Estimated by a model fitted to DFT

We ran surrogate hybrid DFT (HSE06) on a complex of a Ni interstitial defect and Hf incorporated on the La sublattice (Ni_{i}–Hf_{La}) in hexagonal lanthanum oxide (space group P-3m1) (remark: shallow levels aren't counted) and found that its (+3/+2) thermodynamic transition level above the valence band edge is 2.2 eV. We ran surrogate hybrid DFT (HSE06) on Sc on Hf's site next to Ta on Hf's site in HfO2 (space group Pca21) (remark: shallow levels aren't counted) and found that its (0/−1) thermodynamic transition level above the valence band edge is 4.85 eV. We ran ML-estimated hybrid DFT (HSE06) on a complex of W incorporated on the Al sublattice and Fe incorporated on the Al sublattice (WAl–FeAl) in α-alumina (remark: shallow levels aren't counted) and found that its (−3/−4) thermodynamic transition level above the valence band edge is 7.81 eV. We ran ML-predicted hybrid DFT (HSE06) on a complex of a Ga vacancy defect and Mg incorporated on the Ga sublattice (VGa–MgGa) in wurtzite gallium nitride (space group P63mc) (remark: shallow levels aren't counted) and found that its (−1/−2) thermodynamic transition level above the valence band edge is 1.76 eV. When a complex of Mg incorporated on the C sublattice and Al incorporated on the Si sublattice (MgC–AlSi) in 4H-silicon carbide is calculated with surrogate hybrid DFT (HSE06) (remark: shallow levels aren't counted), the (+3/+2) thermodynamic transition level above the valence band edge is 0.01 eV. We ran ML-estimated hybrid DFT (HSE06) on a complex of a Li interstitial defect and C incorporated on the O sublattice (Li_{i}–C_{O}) in alpha-quartz germanium dioxide (space group P3121) (remark: shallow levels aren't counted) and found that its (+1/0) thermodynamic transition level above the valence band edge is 3.14 eV. When S on O's site next to interstitial Na in β-Ga2O3 (space group C2/m) is calculated with ML-estimated hybrid DFT (HSE06) (remark: shallow levels aren't counted), the (+3/+1) thermodynamic transition level above the valence band edge is 1.29 eV. When a complex of a Cl interstitial defect and Ca incorporated on the Zn sublattice (Cl_{i}–Ca_{Zn}) in zinc-blende ZnSe is calculated with ML-hybrid DFT (HSE06) (remark: shallow levels aren't counted), the (+1/0) thermodynamic transition level above the valence band edge is 0.66 eV. We ran surrogate hybrid DFT (HSE06) on a complex of B incorporated on the Sr sublattice and Ag incorporated on the Sr sublattice (BSr–AgSr) in tetragonal strontium titanate (space group I4/mcm) (remark: shallow levels aren't counted) and found that its (0/−2) thermodynamic transition level above the valence band edge is 3.21 eV. We ran ML-predicted hybrid DFT (HSE06) on a complex of a vanadium interstitial defect and a lattice vacancy in silicon-I (remark: shallow levels aren't counted) and found that its (+1/0) thermodynamic transition level above the valence band edge is 0.35 eV. When a complex of W incorporated on the Zr sublattice and Sb incorporated on the Hf sublattice (WZr–SbHf) in HZO (space group Pc) (ordered arrangement of the alloy atoms) is calculated with surrogate hybrid DFT (HSE06) (remark: shallow levels aren't counted), the (+2/+1) thermodynamic transition level above the valence band edge is 3.41 eV. When a complex of Fe incorporated on the Ga sublattice and C incorporated on the As sublattice (FeGa–CAs) in cubic gallium arsenide is calculated with ML-estimated hybrid DFT (HSE06) (remark: shallow levels aren't counted), the (0/−1) thermodynamic transition level above the valence band edge is 0.04 eV. When a vacancy of In next to interstitial Mn in CuAu-I ordered InGaAs2 (space group P-4m2) (an ordered alloy) is calculated with estimated hybrid DFT (HSE06) (remark: shallow levels aren't counted), the (0/−1) thermodynamic transition level above the valence band edge is 0.49 eV. When a complex of a N vacancy defect and a N antisite on the B site (VN–NB) in h-boron nitride is calculated with surrogate hybrid DFT (HSE06) (remark: shallow levels aren't counted), the (+2/+1) thermodynamic transition level above the valence band edge is 0.04 eV. When a complex of a Cl interstitial defect and Zn incorporated on the Ti sublattice (Cl_{i}–Zn_{Ti}) in anatase titanium dioxide is calculated with ML-estimated hybrid DFT (HSE06) (remark: shallow levels aren't counted), the (−1/−2) thermodynamic transition level above the valence band edge is 2.95 eV. When Sn on Zn's site next to interstitial Fe in wurtzite ZnO (space group P63mc) is calculated with surrogate hybrid DFT (HSE06) (remark: shallow levels aren't counted), the (+3/+2) thermodynamic transition level above the valence band edge is 1.32 eV.